Surrogate-model predictions

Formula; Theory; Work per unit area to separate the interface into two free surfaces [J/m²]
Ca(111) (Fm-3m) deposited on VNi3(001) (I4/mmm); surrogate r2SCAN+rVV10; 2.5
Mg(0001) (P63/mmc) deposited on MoP(10-11) (P-6m2); surrogate r2SCAN+rVV10; 2.55
NiSb2(010) (Pnnm) deposited on Hf(0001) (P63/mmc); surrogate r2SCAN+rVV10; 2.58
Ge(100) (Fd-3m) deposited on ZnSnAs2(110) (I-42d); surrogate r2SCAN+rVV10; 1.26